monolayer SnS2 contacted by Ni(100) / ML-r2SCAN+rVV10 / rigid work of separation 5.74 J m-2
monolayer phosphorene contacted by Pt3Sn(111) / ML-r2SCAN+rVV10 / rigid work of separation 2.09 J m-2
monolayer α-In2Se3 (tetrahedral In down) contacted by Ir(100) / ML-r2SCAN+rVV10 / rigid work of separation 2.89 J m-2
monolayer HfS2 contacted by Os(0001) / ML-r2SCAN+rVV10 / rigid work of separation 1.40 J m-2
monolayer Bi2Se3 contacted by Pd(100) / ML-r2SCAN+rVV10 / rigid work of separation 2.35 J m-2
monolayer GaSe contacted by HfSiS / ML-r2SCAN+rVV10 / rigid work of separation 0.27 J m-2
monolayer phosphorene contacted by Ru(0001) / ML-r2SCAN+rVV10 / rigid work of separation 3.80 J m-2
monolayer PbI2 contacted by TiTe2 / ML-r2SCAN+rVV10 / rigid work of separation 0.20 J m-2
monolayer SnO contacted by In(101) / ML-r2SCAN+rVV10 / rigid work of separation 0.37 J m-2
monolayer ZrNCl contacted by RhTe2 / ML-r2SCAN+rVV10 / rigid work of separation 0.22 J m-2
monolayer h-BN on CoSi2(110) / ML-r2SCAN+rVV10 / rigid work of separation 0.32 J m-2
monolayer GaTe contacted by Ag(110) / ML-r2SCAN+rVV10 / rigid work of separation 0.64 J m-2
monolayer ZrS2 contacted by Ta2Se / ML-r2SCAN+rVV10 / rigid work of separation 0.43 J m-2
monolayer PbI2 contacted by graphite / ML-r2SCAN+rVV10 / rigid work of separation 0.21 J m-2
monolayer GaS contacted by NbN(100) / ML-r2SCAN+rVV10 / rigid work of separation 1.12 J m-2
monolayer WSSe (Se side down) contacted by IrO2(110) / ML-r2SCAN+rVV10 / rigid work of separation 0.51 J m-2
monolayer PbI2 contacted by Pb(111) / ML-r2SCAN+rVV10 / rigid work of separation 0.25 J m-2
monolayer PdSe2 contacted by Ru(0001) / ML-r2SCAN+rVV10 / rigid work of separation 3.44 J m-2
monolayer WS2 contacted by RuAl(110) / ML-r2SCAN+rVV10 / rigid work of separation 1.36 J m-2
monolayer α-In2Se3 (tetrahedral In down) contacted by Cd(0001) / ML-r2SCAN+rVV10 / rigid work of separation 0.36 J m-2
monolayer SnS2 contacted by PtTe2 / ML-r2SCAN+rVV10 / rigid work of separation 0.26 J m-2
monolayer InSe contacted by IrO2(110) / ML-r2SCAN+rVV10 / rigid work of separation 0.65 J m-2
monolayer PtSe2 contacted by Nb2CS2 / ML-r2SCAN+rVV10 / rigid work of separation 0.31 J m-2
monolayer PdS2 contacted by PdTe2 / ML-r2SCAN+rVV10 / rigid work of separation 0.30 J m-2